cubic Ag4(SeO4)Te [P213, no. 198]
functional: ML-DFT-r2SCAN
maximum phonon frequency: 798 cm-1